Sc₃RuC₄ contact to AlN(101̄0) by ML-DFT (r2SCAN) -> interfacial energy 1.70 J/m²
VPd₂ contact to CdSe(0001̄) by ML-DFT (r2SCAN) -> interfacial energy 0.56 J/m²
NbIr on α-Ga2O3(0001) by ML-DFT (r2SCAN) -> interfacial energy 0.73 J/m²
LaNi₃ contact to ZnO(0001) by ML-DFT (r2SCAN) -> interfacial energy -3.53 J/m²
Au₅Sn contact to AlGaAs₂(110) by ML-DFT (r2SCAN) -> interfacial energy 0.41 J/m²
LaS on BAs(001) by ML-DFT (r2SCAN) -> interfacial energy 0.41 J/m²
HfSi₂ contact to ZnO(0001) by ML-DFT (r2SCAN) -> interfacial energy -3.14 J/m²
Ni₂In₃ contact to AlGaSb₂(001) by ML-DFT (r2SCAN) -> interfacial energy 0.75 J/m²
CoGa contact to GaSb(110) by ML-DFT (r2SCAN) -> interfacial energy 0.85 J/m²
Mg contact to ZnTe(110) by ML-DFT (r2SCAN) -> interfacial energy -0.39 J/m²
Ta2Ni on ZnS(001) by ML-DFT (r2SCAN) -> interfacial energy 0.69 J/m²
HfC on Ga2AsP(110) by ML-DFT (r2SCAN) -> interfacial energy 0.73 J/m²
BaSi₆ contact to Si(001), with Se segregated at the interface by ML-DFT (r2SCAN) -> interfacial energy -0.16 J/m²
NbN contact to AlP(001) by ML-DFT (r2SCAN) -> interfacial energy 0.27 J/m²
HfPt3 on GaAs(001) by ML-DFT (r2SCAN) -> interfacial energy 1.14 J/m²
PtZn contact to Ge(111) by ML-DFT (r2SCAN) -> interfacial energy 0.60 J/m²
NbB₂ contact to BAs(001) by ML-DFT (r2SCAN) -> interfacial energy 1.72 J/m²
ZrB₁₂ contact to Ge(001) by ML-DFT (r2SCAN) -> interfacial energy 1.51 J/m²
YS contact to GaN(101̄0) by ML-DFT (r2SCAN) -> interfacial energy 0.37 J/m²
TiNi₃ contact to InAs(001) by ML-DFT (r2SCAN) -> interfacial energy 1.11 J/m²
IrGe contact to AlAs(110) by ML-DFT (r2SCAN) -> interfacial energy 0.90 J/m²
TaMoN on GaN(000-1) by ML-DFT (r2SCAN) -> interfacial energy -0.28 J/m²
HfGe₂ contact to GaAs(001) by ML-DFT (r2SCAN) -> interfacial energy 0.23 J/m²
Ta₅Si₃ contact to α-Ga₂O₃(0001) by ML-DFT (r2SCAN) -> interfacial energy 0.02 J/m²